Formula & Space group & Functional & Remark & Result \\
\hline
Mo₃W₂O₁₅ & No. 82 & ML-GW (G0W0@HSE06) & - & estimated energy band gap 3.85 eV \\
(010) BeGe₂P₂ surface & No. 16 & ML-r2SCAN+rVV10 & - & surface energy γ 1.18 J/m² \\
Pu₃SI₄Cl₃ & No. 156 & ML-r2SCAN+rVV10 & - & effective mass (holes) 17.0 mₑ \\
orthorhombic ZrO₂(110)/monoclinic As₂Te₃(001) heterointerface, coincidence cell 2 & - & ML-r2SCAN+rVV10 with HSE06 band edges & - & valence band offset (ZrO₂ relative to As₂Te₃) -2.81 eV \\
1L-GaSe on a Ti₃C₂Cl₂ electrode & - & ML-r2SCAN+rVV10 & - & unrelaxed work of separation W_sep 0.23 J/m² \\
Cd₃MnCl₈ & No. 65 & ML-r2SCAN+U+rVV10 and HSE06 & - & static dielectric constant ε_0 7.3 \\
Ca0.5Pb0.5ZrO3/Sr0.5Pb0.5HfO3 on SrZr0.5Hf0.5O3(001) & - & an ML model of a dielectric-dependent hybrid + spin-orbit coupling & this method failed a lab check & conduction band offset (Sr₀.₅Pb₀.₅HfO₃ relative to Ca₀.₅Pb₀.₅ZrO₃) -0.27 eV \\
orthorhombic LaCrO₃(110)/cubic Si(110) heterointerface, coincidence cell 3 & - & ML-r2SCAN+rVV10 with HSE06 band edges & - & valence band offset (LaCrO₃ relative to Si) -2.22 eV \\
1L-SnO on a Mo(110) electrode & - & ML-r2SCAN+rVV10 with HSE06 band edges & this method failed a lab check & Schottky barrier Φ_n 1.77 eV \\
Tl₃PdSn₁₂ & No. 202 & ML-r2SCAN+rVV10 & - & shear modulus μ 12.9 GPa \\
caesium tungstate & No. 58 & ML-HSE & - & estimated energy band gap 6.20 eV \\
(011) K₂GeAs₂ surface & No. 72 & ML-r2SCAN+rVV10 & - & ionization potential 3.27 eV \\
(100) Rb₄K₄Hg₃ZnTe₄ surface & No. 36 & ML-r2SCAN+rVV10 & - & surface energy γ 0.32 J/m² \\
Mg₄SSe₃ & No. 31 & ML-r²SCAN & - & E_f -1.52 eV atom⁻¹ \\
AuTiZrS₄ & No. 74 & ML-r²SCAN & - & plasma frequency 1.87 eV \\
C₇H₁₇NaO₁₀ & No. 2 & ML-r2SCAN+rVV10 & - & effective mass (holes) 12.9 mₑ \\